These calculated values have been blurred a little, so none is exact

{"formula": "α-quartz SiO2", "case": "complex of a Ge_Si substitution and sulfur at an oxygen site", "xc": "approximate HSE06", "remark": "Ge_Si–S_O(+3) may not be converged; the host may rearrange around Ge_Si–S_O(+3)", "+3/+1 level, VBM-referenced [eV]": 0.12}
{"formula": "InGaZnO4", "sg": "P2/m", "case": "first-neighbour pair formed by the In vacancy and Sn on the Ga sublattice, an ordered alloy", "xc": "approximate HSE06", "remark": "the host may rearrange around Sn_Ga–v_In(+1); Sn_Ga–v_In(-1) can rearrange into a lower defect; Sn_Ga–v_In can rearrange into a lower defect", "transition level above valence band (+1/-1) [eV]": 1.34}
{"formula": "wurtzite GaN", "case": "Ge interstitial with charge +4", "xc": "approximate r2SCAN", "remark": "In r2SCAN a form with the displaced host atom further from the guest, or the host further rearranged, lies up to 0.5 eV below the lowest compact form", "hopping barrier for long-range diffusion (within the (0 0 1) plane) [eV]": 1.02}
{"formula": "zinc-blende GaP", "case": "nearest-neighbor pair of an extra, interstitial H atom and substitutional Si on the Ga sublattice", "xc": "approximate HSE06", "energy lowering upon pairing, Si_Ga(+1) + H_i(-1) → Si_Ga–H_i(0) [eV]": 0.98}